Calculated results with some random noise added

monoclinic ZrO2, fluorine-scandium pair (F_O–Sc_Zr) | approximate HSE06 | Eb for F_O^• + Sc_Zr′ ⇌ (F_O–Sc_Zr)^× (> 0 is attractive): 0.3 eV
alpha-Al2O3 (R-3c), Si on Al's site next to interstitial H | approximate HSE06 | Eb for Si_Al^• + H_i′ ⇌ (Si_Al–H_i)^× (> 0 is attractive): 0.58 eV
α-quartz GeO2 (P3121), Al on Ge's site next to a vacancy of O | approximate HSE06 | Eb for Al_Ge′ + Vac_O^• ⇌ (Al_Ge–Vac_O)^× (> 0 is attractive): 1.22 eV
hexagonal La2O3, yttrium-vacancy pair (Y_La–Vac_O) | approximate HSE06 | Eb for neutral pair from neutral constituents (> 0 is attractive): 0.08 eV
α-SnO (P4/nmm), N on O's site next to Y on Sn's site | approximate HSE06 (remark: N_O–Y_Sn(0) has rearranged away from the named sites) | Eb for Fermi level at the conduction band minimum (> 0 is attractive): 0.51 eV
wurtzite GaN (P63mc), Ca on Ga's site next to In on Ga's site | approximate HSE06 | Eb for Ca_Ga^× + In_Ga^× ⇌ (Ca_Ga–In_Ga)^× (> 0 is attractive): 0.18 eV
4H-SiC, silicon-vacancy pair (Si_C–Vac_C) | approximate HSE06 (remark: Si_C–v_C can rearrange into a lower defect) | Eb for Si_C^× + Vac_C′ ⇌ (Si_C–Vac_C)′ (> 0 is attractive): 1.61 eV
monoclinic Ga1 In1 O4 Zn1 (P2/m, No. 10), lithium-vacancy pair (Li_Zn–Vac_Ga), an ordered alloy | approximate HSE06 (remark: Li_Zn–v_Ga(0) can rearrange into a lower defect; Li_Zn–v_Ga can rearrange into a lower defect; the host may rearrange around v_Ga(0); v_Ga can rearrange into a lower defect) | Eb for neutral pair from neutral constituents (> 0 is attractive): 2.05 eV
monoclinic ordered Hf0.5Zr0.5O2 (Pc, No. 7), aluminum-lanthanum pair (Al_Hf–La_Zr), an ordered alloy | approximate HSE06 (remark: Al_Hf–La_Zr(0) can rearrange into a lower defect; the host may rearrange around Al_Hf–La_Zr(0); Al_Hf–La_Zr can rearrange into a lower defect) | Eb for Al_Hf^× + La_Zr^× ⇌ (Al_Hf–La_Zr)^× (> 0 is attractive): 1.53 eV
wurtzite ZnO (P63mc, No. 186), silver-zinc pair (Ag_Zn–Zn_i) | approximate HSE06 | Eb for Fermi level at the conduction band minimum (> 0 is attractive): 2.22 eV
h-BN (P63/mmc), N on B's site next to a vacancy of B | approximate HSE06 (remark: v_B can rearrange into a lower defect) | Eb for N_B^× + Vac_B′ ⇌ (N_B–Vac_B)′ (> 0 is attractive): 1.46 eV
B1 MgO, aluminum-titanium pair (Al_Mg–Ti_Mg) | approximate HSE06 | Eb for Al_Mg^• + Ti_Mg^•• ⇌ (Al_Mg–Ti_Mg)^••• (> 0 is attractive): -1.27 eV
bixbyite In2O3, fluorine-gallium pair (F_O–Ga_In) | approximate HSE06 | Eb for neutral pair from neutral constituents (> 0 is attractive): -0.58 eV
orthorhombic Hf1 O2 (Pca21, No. 29), scandium-zirconium pair (Sc_Hf–Zr_Hf) | approximate HSE06 | Eb for neutral pair from neutral constituents (> 0 is attractive): 0.02 eV
diamond cubic Si, bismuth-zinc pair (Bi_Si–Zn_Si) | approximate HSE06 | Eb for Bi_Si^• + Zn_Si′′ ⇌ (Bi_Si–Zn_Si)′ (> 0 is attractive): 1.54 eV
2H-MoS2 (P63/mmc), N on S's site next to a vacancy of Mo | approximate HSE06 (remark: the host may rearrange around N_S–v_Mo(-2); N_S–v_Mo can rearrange into a lower defect) | Eb for N_S′ + Vac_Mo′ ⇌ (N_S–Vac_Mo)′′ (> 0 is attractive): 0.49 eV
rutile SnO2, indium-zinc pair (In_Sn–Zn_Sn) | approximate HSE06 | Eb for In_Sn′ + Zn_Sn′′ ⇌ (In_Sn–Zn_Sn)′′′ (> 0 is attractive): -0.69 eV
zircon-type HfSiO4, aluminum-phosphorus pair (Al_Si–P_Si) | approximate HSE06 (remark: Al_Si–P_Si(-4) has rearranged away from the named sites; some electrons of Al_Si–P_Si(-4) may be the host's own; some electrons of P_Si(-3) may be the host's own) | Eb for Al_Si′ + P_Si′′′ ⇌ (Al_Si–P_Si)′′′′ (> 0 is attractive): -0.74 eV
beta-Ga2O3 (C2/m), F on O's site next to a vacancy of Ga | approximate HSE06 (remark: v_Ga can rearrange into a lower defect) | Eb for Fermi level at the conduction band minimum (> 0 is attractive): 1.92 eV
α-Ge, antimony-hydrogen pair (Sb_Ge–H_i) | approximate HSE06 | Eb for neutral pair from neutral constituents (> 0 is attractive): 1.2 eV
sinoite (Si2N2O), boron-oxygen pair (B_Si–O_N) | approximate HSE06 | Eb for Fermi level in the middle of the gap (> 0 is attractive): 2.01 eV
alpha-quartz SiO2 (P3221), Zr on Si's site next to interstitial H | approximate HSE06 | Eb for Zr_Si^× + H_i^• ⇌ (Zr_Si–H_i)^• (> 0 is attractive): 0.39 eV
tetragonal SrTiO3, sodium-scandium pair (Na_Sr–Sc_Ti) | approximate HSE06 (remark: sensitive to the host's soft mode; the perfect host can distort, which the reference lacks; the host may rearrange around Na_Sr–Sc_Ti(0)) | Eb for Fermi level at the host's own trapped hole's level (> 0 is attractive): 0.81 eV
cubic Sc2O3 (Ia-3, No. 206), silicon-zirconium pair (Si_Sc–Zr_Sc) | approximate HSE06 | Eb for Si_Sc′ + Zr_Sc^• ⇌ (Si_Sc–Zr_Sc)^× (> 0 is attractive): 0.26 eV